Estimates from a network trained on simulations

At the ML-r²SCAN level, Ru alloyed with In (T = 800 K) shows a free energy of segregation to grain boundaries of -0.73 eV.